Properties predicted by machine learning

Task: estimate the ML-r²SCAN with HSE06's shift result for amorphous Ba-As-Ge (33 at.% As and 21 at.% Ge, balance Ba) (remark: a learned potential made the glass; this method failed a lab check).
Answer: estimated Tauc gap energy ET 1.66 eV

Task: estimate the ML-r²SCAN with HSE06's shift result for amorphous Si31.8B3.9Pb3.5O36.5N24.3 (remark: a learned potential made the glass; this method failed a lab check).
Answer: estimated Tauc gap energy ET 4.47 eV

Q: What does ML-r²SCAN with HSE06's shift give for amorphous Se-Sb-Zn (36 at.% Sb and 8 at.% Zn, balance Se) (remark: a learned potential made the glass; this method failed a lab check)?
A: The estimated Tauc gap energy ET is 1.34 eV.

Task: estimate the ML-r²SCAN with HSE06's shift result for amorphous Zr5Te95 (remark: a learned potential made the glass; this method failed a lab check).
Answer: estimated Tauc gap energy ET 0.52 eV

Task: estimate the ML-r²SCAN with HSE06's shift result for amorphous Se-In-Te-P (23 at.% In, 22 at.% Te and 15 at.% P, balance Se) (remark: a learned potential made the glass; this method failed a lab check).
Answer: estimated Tauc gap energy ET 1.12 eV

Task: estimate the ML-r²SCAN with HSE06's shift result for amorphous P-Pb-O (cation ratio P:Pb = 77:23) (remark: a learned potential made the glass; this method failed a lab check).
Answer: estimated Tauc gap energy ET 5.64 eV

Task: estimate the ML-r²SCAN with HSE06's shift result for amorphous hafnium scandium oxide (Hf0.55Sc0.45O1.775) (remark: a learned potential made the glass; this method failed a lab check).
Answer: estimated Tauc gap energy ET 5.43 eV

Task: estimate the ML-r²SCAN with HSE06's shift result for amorphous Y19.5Si12.9Ca9.1O46.7N11.7 (remark: a learned potential made the glass; this method failed a lab check).
Answer: estimated Tauc gap energy ET 4.35 eV

Task: estimate the ML-r²SCAN with HSE06's shift result for amorphous Sc-Ti-Sn-O (cation ratio Sc:Ti:Sn = 78:14:8) (remark: a learned potential made the glass; this method failed a lab check).
Answer: estimated Tauc gap energy ET 4.55 eV

Q: What does ML-r²SCAN with HSE06's shift give for amorphous Ge20Te48S32 (remark: a learned potential made the glass; this method failed a lab check)?
A: The estimated Tauc gap energy ET is 0.87 eV.

Q: What does ML-r²SCAN with HSE06's shift give for amorphous Al74Mo20Si6 oxynitride with 19% N (remark: a learned potential made the glass; this method failed a lab check)?
A: The estimated Tauc gap energy ET is 3.75 eV.

Q: What does ML-r²SCAN with HSE06's shift give for amorphous silicon boron aluminum oxide (Si0.73B0.14Al0.13O1.865) (remark: a learned potential made the glass; this method failed a lab check)?
A: The estimated Tauc gap energy ET is 7.48 eV.

Task: estimate the ML-r²SCAN with HSE06's shift result for amorphous Ge-Se-Te (32 at.% Se and 28 at.% Te, balance Ge) (remark: a learned potential made the glass; this method failed a lab check).
Answer: estimated Tauc gap energy ET 0.73 eV

Q: What does ML-r²SCAN with HSE06's shift give for amorphous S-La-Sb (15 at.% La and 8 at.% Sb, balance S) (remark: a learned potential made the glass; this method failed a lab check)?
A: The estimated Tauc gap energy ET is 2.11 eV.

Task: estimate the ML-r²SCAN with HSE06's shift result for amorphous Sb-Se-Te (39 at.% Se and 16 at.% Te, balance Sb) (remark: a learned potential made the glass; this method failed a lab check).
Answer: estimated Tauc gap energy ET 0.91 eV

Q: What does ML-r²SCAN with HSE06's shift give for amorphous Te-Ge-As (17 at.% Ge and 17 at.% As, balance Te) (remark: a learned potential made the glass; this method failed a lab check)?
A: The estimated Tauc gap energy ET is 0.65 eV.

Q: What does ML-r²SCAN with HSE06's shift give for amorphous S-Te-Ge (42 at.% Te and 15 at.% Ge, balance S) (remark: a learned potential made the glass; this method failed a lab check)?
A: The estimated Tauc gap energy ET is 0.91 eV.

Q: What does ML-r²SCAN with HSE06's shift give for amorphous (Ti0.91Hf0.09)O2 (remark: a learned potential made the glass; this method failed a lab check)?
A: The estimated Tauc gap energy ET is 4.02 eV.

Task: estimate the ML-r²SCAN with HSE06's shift result for amorphous hafnium aluminum lanthanum oxide (Hf0.67Al0.26La0.07O1.835) (remark: a learned potential made the glass; this method failed a lab check).
Answer: estimated Tauc gap energy ET 5.64 eV

Task: estimate the ML-r²SCAN with HSE06's shift result for amorphous strontium niobium oxide (Sr0.54Nb0.46O1.69) (remark: a learned potential made the glass; this method failed a lab check).
Answer: estimated Tauc gap energy ET 4.81 eV

Q: What does ML-r²SCAN with HSE06's shift give for amorphous yttrium zirconium oxide (Y0.65Zr0.35O1.675) (remark: a learned potential made the glass; this method failed a lab check)?
A: The estimated Tauc gap energy ET is 5.27 eV.

Q: What does ML-r²SCAN with HSE06's shift give for amorphous Si26.4Al15.5O22.1N36 (remark: a learned potential made the glass; this method failed a lab check)?
A: The estimated Tauc gap energy ET is 4.92 eV.

Q: What does ML-r²SCAN with HSE06's shift give for amorphous Zr22.7Al10.4Y4.1O54N8.8 (remark: a learned potential made the glass; this method failed a lab check)?
A: The estimated Tauc gap energy ET is 4.04 eV.

Q: What does ML-r²SCAN with HSE06's shift give for amorphous Ti61H39 oxide (remark: a learned potential made the glass; this method failed a lab check)?
A: The estimated Tauc gap energy ET is 3.99 eV.